Neither calculated nor measured, every value below is a machine-learned model's estimate of what the named method would find. Some random noise has been added.

The ML-estimated r²SCAN+rVV10 data give the interfacial work of separation for the tantalum (110)-on-Ti-terminated Mn5Si3-structured pentatitanium trisilicide (0001) interface carrying 1 ML of B (remark: this method has passed no lab check, and failed one on pairs that react) as about 5.5 J/m^2.
The ML-estimated r²SCAN result for the segregation energy per atom (most stable interface position minus a position inside the semiconductor) of a substitutional In atom at the boundary between silicon (110) and a film of palladium (remark: an idealized interface) is -1.56 eV.
For a vacancy of O next to interstitial Mn in HfSiO4 (I41/amd), the binding energy (neutral defects, > 0 is attractive) at the ML-estimated HSE06 level of theory is 3.0 eV.
What does ML-estimated r²SCAN give for the segregation energy of Mg substituting for Si at an interface site in the Ta2Co/silicon (001) stack (remark: an idealized interface)? -2.5 eV.
Entry for the zinc (0001)/gallium oxide (100) (β-gallia type) junction incorporating S at an areal density of 12.3 nm^-2 (remark: not checked against measurements): ML-estimated r²SCAN relaxed adhesion energy (work per area to split the interface, minimized over which surface keeps the impurity) = 0.1 J/m^2.
Our ML-estimated r²SCAN estimate of the separation energy per unit area (after relaxation, impurity kept on the side that minimizes the energy) for niobium (110) deposited over Zr at 1 monolayer coverage on scheelite-structured YLF (101) (remark: not checked against measurements) is about 0.7 J/m^2.
In the ML-estimated r²SCAN+rVV10 description of the niobium (110)/Ta-terminated tantalum nitride (0001) (tungsten carbide type) boundary decorated with Cl at 1/2 monolayer coverage (remark: this method has passed no lab check, and failed one on pairs that react), the work of separation (relaxed separated slabs minus the joined interface, per unit area, with the impurity on its preferred side) is 0.5 J/m^2.
The ML-estimated r²SCAN value of the best-site segregation energy for an extra O atom between lattice sites at the interface between amorphous lanthanum oxide and silicon (001) (remark: an idealized interface; a learned potential made the glass) is -0.7 eV.
The table lists the ML-estimated HSE06 binding energy for neutral pair from neutral constituents (energy cost of separating the pair) for platinum at an interstitial site complexed with niobium at an interstitial site (Pt_i–Nb_i) in zincblende SiGe (compositionally ordered alloy) as 1.29 eV.
Turning to an interface holding P at 1/3 monolayer coverage between aluminum (001) and orthorhombic perovskite-structured lanthanum scandate (100) (remark: not checked against measurements), the ML-estimated r²SCAN work of separation (relaxed, with the impurity staying on whichever surface gives the lower energy) amounts to about 1.10 J/m^2.
The ML-estimated r²SCAN+rVV10 interfacial work of separation (both surfaces relaxed, impurity retained by the one that binds it more strongly) for the interface between nickel monoaluminide (110) and molybdenum disilicide-structured tungsten disilicide (001) containing F at 0.21 monolayer coverage (remark: this method has passed no lab check, and failed one on pairs that react) is 1.7 J/m^2.
The association energy (positive if bound) for neutral pair from neutral constituents obtained with ML-estimated HSE06 for bromine at a substitutional site next to a sulfur interstitial in diamond-cubic germanium (Fd-3m, no. 227) is 2.10 eV.
For the Cr_i defect placed at the dimolybdenum boride-on-silicon (001) interface (remark: an idealized interface), the bulk-to-interface transfer energy (dopant energy at the best interface site minus that in the semiconductor) at the ML-estimated r²SCAN level of theory is -2.00 eV.
The ML-estimated r²SCAN result for the interface segregation energy of the cobalt/germanium (110) heterointerface hosting B substituting for Ge (remark: an idealized interface) is -1.1 eV.
For a single N interstitial added to the S3V cluster in germanium (Ge), the ML-estimated HSE06 incremental binding energy (separate cluster and interstitial minus the combined complex, all neutral) is 1.33 eV.
